1. a-Te-Si-Se (27 at.% Si and 6 at.% Se, balance Te): ML-r2SCAN+D3 (remark: a learned potential made the glass) formation energy 0.0 eV per atom
2. Ir₁₈Ag₁₂In₃Ti₃Zr₄ in R3̄: ML-r²SCAN Drude plasma frequency 3.0 eV
3. Ag₄Nd₃LaCl₁₆ in P4̄: ML-r2SCAN+rVV10 (remark: 4f levels left out) estimated band-gap energy 3.5 eV
4. Ag2Ti4O9 in C2/m, Ta on Ti's site: ML-DD-RSH-CAM (remark: further charges may be stable) ε(+1/0) − Ev 3.2 eV
5. BaZn2Si2O7 in Cmcm, La on Ba's site, in the growth that favours it most: ML-r2SCAN with HSE06 band edges (remark: further charges may be stable) defect formation energy with EF halfway between the VBM and CBM -0.1 eV
6. a-Hf-Ta-Ti-O (cation ratio Hf:Ta:Ti = 82:12:6): ML-r2SCAN with HSE06's shift (remark: a learned potential made the glass; this method failed a lab check) estimated Eg (Tauc) 4.6 eV
7. ScAg₂AuCl₆ in R3: ML-r2SCAN+rVV10 mh 3 m0
8. NbBaO₂N in P3, (0001) surface plane, from the bulk band edges: ML-HSE06 ionization potential 3.7 eV
9. crystalline Ta₃HfN₄ on top of a-HfSiO₄, with 7 interfacial O atoms per nm²: ML-r²SCAN (remark: a learned potential made the glass; this method failed a lab check) EWF 5.1 eV
10. In₀.₅Ga₀.₅As–In₀.₄₃₇₅Al₀.₅₆₂₅As₀.₉₃₇₅Sb₀.₀₆₂₅ heterointerface on InP(001): ML-HSE06+SOC (remark: this method failed a lab check) conduction-band offset (In₀.₄₃₇₅Al₀.₅₆₂₅As₀.₉₃₇₅Sb₀.₀₆₂₅ minus In₀.₅Ga₀.₅As) 0.5 eV
11. Au₂AgEu₆N in C2/m: ML-r²SCAN formation enthalpy -0.6 eV per atom
12. Sb₄SiS₇ in P3̄m1, hydrogen in an interstitial position: an ML model of the study of a defect (r2SCAN+rVV10, against HSE06's band edges) (remark: further charges may be stable) mid-gap defect formation energy in the most favourable chemical-potential limit 0.7 eV
13. Sc₃CoC₄ on a 6H-SiC(0001) substrate: ML-r²SCAN interfacial energy γ 1.5 J m-2
14. SrTb2Se4 in Pnma: ML-HSE06+D3 formation enthalpy -2.2 eV per atom
15. HfMgLi₂O₄ in P4̄m2: ML-HSE06 estimated band-gap energy 5.4 eV
16. HfY₂O₄ in P3m1: ML-r²SCAN estimated band-gap energy 0.1 eV
17. AmGd₈B₇O₂₄ in P1̄: ML-HSE06 estimated band-gap energy 3.4 eV
18. largely disordered ScZn on amorphous ZrO2: ML-r²SCAN (remark: a learned potential made the glass; this method failed a lab check) EWF 3.6 eV
19. Hg₅Sr in P6/mmm, (101̄2) surface plane: ML-r²SCAN N adsorption energy (r2SCAN) 1.5 eV
20. FePd5Au6 in Immm, neutral Pd vacancy, Pd-rich: ML-r²SCAN defect formation enthalpy ΔHf 0.9 eV
21. InTiSc₂ in Cmcm: ML-r²SCAN B0 74 GPa
22. In₀.₁₂₅Al₀.₂₅Ga₀.₆₂₅Sb–AlSb heterointerface on InAs(001): ML-HSE06+SOC (remark: this method failed a lab check) valence-band offset (In₀.₁₂₅Al₀.₂₅Ga₀.₆₂₅Sb minus AlSb) 0.4 eV
23. CsLi₂O₃H₃ in P2₁/m: ML-r²SCAN (remark: without LO-TO splitting) highest Γ-point phonon frequency 3775 cm-1
24. WSeO in P31m: ML-r2SCAN+rVV10 (remark: without LO-TO splitting) highest Γ-point phonon frequency 622 cm-1
25. SrRbPS₄ in P2₁/m: ML-r²SCAN clamped-ion permittivity ε∞ computed with the r2SCAN functional 3.8
26. Pd₂TiCa₂ in P4/mbm: ML-r²SCAN Drude plasma frequency 2.4 eV
27. Tl2SiS3 in P-1, Sn on Tl's site: ML-HSE06 (remark: further charges may be stable) ε(0/-1) − Ev 2.1 eV
28. In₀.₈₇₅Al₀.₁₂₅P–In₀.₈₇₅Al₀.₁₂₅As heterointerface on In₀.₇₅Al₀.₂₅As(001): ML-HSE06+SOC (remark: this method failed a lab check) valence-band offset (In₀.₈₇₅Al₀.₁₂₅P minus In₀.₈₇₅Al₀.₁₂₅As) -0.3 eV
29. amorphous Si55Fe26Ge19 oxide: ML-r2SCAN+rVV10 (remark: a learned potential made the glass) elastic modulus (E) 59 GPa
30. P63/mmc Be(10-11) on I-42d CuInTe2(110), fit 2: ML-r2SCAN+rVV10 with HSE06 band edges (remark: this method failed a lab check) n-SBH 0.1 eV
31. CuS on GaN(0001): ML-r²SCAN interfacial energy γ 1.5 J m-2
32. double perovskite strontium yttrium tantalate: ML-r2SCANh static relative permittivity 26